Output of a DFT surrogate (not calculations):

Calculations on a-ZrO2 covered by Cu3Tl with ML-r2SCAN (remark: a learned potential made the glass; this method failed a lab check) yield an effective work function (EWF) of 4.08 eV. With ML-r2SCAN, we obtain for a-ZrO2 covered by Al3Cd (remark: a learned potential made the glass; this method failed a lab check) an effective work function (EWF) of 3.60 eV. Calculations on a-ZrO2 covered by crystalline Ti3YC4 with ML-r2SCAN (remark: a learned potential made the glass; this method failed a lab check) yield an effective work function (EWF) of 3.60 eV. With ML-r2SCAN, we obtain for a-Al2O3 covered by Pb3Ba, with 2 O/nm² at the interface (remark: a learned potential made the glass; this method failed a lab check) an effective work function (EWF) of 3.86 eV. Calculations on a-HfSiO4 covered by Lu3Hf with ML-r2SCAN (remark: a learned potential made the glass; this method failed a lab check) yield an effective work function (EWF) of 3.71 eV. With ML-r2SCAN, we obtain for a-ZrO2 covered by crystalline Ni3Al (remark: a learned potential made the glass; this method failed a lab check) an effective work function (EWF) of 4.25 eV. With ML-r2SCAN, we obtain for a-SiO2 covered by crystalline TiWN2 (remark: a learned potential made the glass; this method failed a lab check) an effective work function (EWF) of 3.58 eV. With ML-r2SCAN, we obtain for a-HfSiO4 covered by IrNi (remark: a learned potential made the glass; this method failed a lab check) an effective work function (EWF) of 4.83 eV.